Rough figures, taken from calculations and perturbed at random.

The approximate HSE06 + SOC change in n-type Schottky barrier height for the Ga-doped a-Ti0.50Si0.50/Si contact (wide sample 3, dopant on Si site 6 in plane 2, coordination: 2 Ti + 4 Si) is 0.10 eV.
With the approximate r²SCAN (Ansatz, on a learned potential's structure, grain ang: 18, mesh ang: 48, relaxed ang: 10) functional, the mean segregation energy ΔE_seg per point defect for a Σ3(112) twin boundary in W with O occupying interstitial position 1 works out to about -1.54 eV.
The approximate DFT (r2SCAN) number for the Gibbs free energy of grain boundary segregation of Pd in Rh at 450 K is about -0.12 eV.
We consider C substituting for Ge or Si at the Ge/Si(110) heterointerface (1.59×10¹⁴ per cm²), for which the approximate DFT (r2SCAN) band offset shift (Ge − Si) is about 0.00 eV.
The approximate DFT (r2SCAN) number for the lowest total energy found for defects 4.52 Å apart minus that of the nearest pair in the +1 charge state of a defect pair of a substitutional B impurity and a substitutional S impurity in Si-I is 0.0 eV.
